Estimates, from a fitted model

Table. ML-estimated Debye temperature [kelvin].
BiPPd is 221
YCdCu4 (space group F-43m) is 294
AlPPd5 is 341
TaIn5Pd is 203
LaMo6Se8 is 255
BaPGe is 262
Mg2TlSe2 is 200
Sc2Os2O7 is 495